Neural-network predictions for possibly hypothetical materials (not simulated directly):

Calculations on the (001) surface plane of Ce2CaCs2S6 in C2/m with ML-r2SCAN+rVV10 yield a surface energy of 0.35 J/m².